Compound	Symmetry	System	Method	Remark	Result
hexagonal BN(0001) contacted by tetragonal ZrAl3(101), lattice match 2	-	-	ML-r²SCAN+rVV10 with HSE06 band edges	this method failed a lab check	φ_Bn 2.63 eV
rhombohedral Sr3Mo2O9	R-3c, no. 167	-	ML-r²SCAN	-	direction-averaged phonon thermal conductivity of the isotopically pure crystal at 300 K from the Boltzmann transport equation with r2SCAN 1.13 W/mK
Pt4Cu3	R-3m	-	ML-r²SCAN+rVV10	-	free-carrier plasma frequency 6.76 eV
(11-20)-oriented trigonal Zn3Te3As2Ru3Au24 surface	P3m1, no. 156	-	ML-r²SCAN	-	E_vac − E_F 4.92 eV
MgSnSb2	I-42d	(110) surface	ML-r²SCAN+rVV10	-	ionization potential 5.06 eV
(0001)-oriented trigonal BaSr3Mg8 surface	P3m1, no. 156	-	an ML model of the study of adsorption in HSE06 (starting from r²SCAN+rVV10's structures)	-	E_ads of CO (HSE06) -1.07 eV
Fm-3m RbBr(100) on P63/mmc Zr(0001), fit 4	-	-	ML-r²SCAN+rVV10	this method failed a lab check	W_sep 0.72 J m-2
rhombohedral AlSiN	R-3m, no. 166	-	ML-r²SCAN and r²SCAN+rVV10	-	total (electronic + ionic) dielectric constant 10.9